Approximate values from a learned model:

ML-r2SCAN+rVV10 with HSE06 band edges gives zinc-blende ZnTe(110) with a β-Ta2N(10-10) overlayer (remark: this method failed a lab check) a p-type SBH of 1.13 eV.

ML-r2SCAN+rVV10 with HSE06 band edges gives cubic CsCl(110) with a cubic Yb(100) overlayer (remark: this method failed a lab check) a p-type SBH of 5.62 eV.

ML-r2SCAN+rVV10 with HSE06 band edges predicts that tetragonal Ba2OTe(001) with a hexagonal Ru(10-11) overlayer (remark: this method failed a lab check) has a p-type SBH of 2.20 eV.

ML-r2SCAN+rVV10 with HSE06 band edges predicts that α-Ge3N4(10-10) with an orthorhombic PtGe(001) overlayer (remark: this method failed a lab check) has a p-type SBH of 1.84 eV.

ML-r2SCAN+rVV10 with HSE06 band edges predicts that Fm-3m LaSe(100) on R-3c LaAlO3(11-20) (remark: this method failed a lab check) has a p-type SBH of 4.70 eV.

ML-r2SCAN+rVV10 with HSE06 band edges predicts that Fm-3m Ag(100) on I4/mmm Ba2ZrS4(001) (remark: this method failed a lab check) has a p-type SBH of 1.82 eV.

ML-r2SCAN+rVV10 with HSE06 band edges gives Fm-3m Au(111) on P-3m1 La2O2Se(0001) (remark: this method failed a lab check) a p-type SBH of 1.06 eV.

ML-r2SCAN+rVV10 with HSE06 band edges predicts that cubic Na2Se(111) with an orthorhombic BiTi8O7(010) overlayer (remark: this method failed a lab check) has a p-type SBH of 2.59 eV.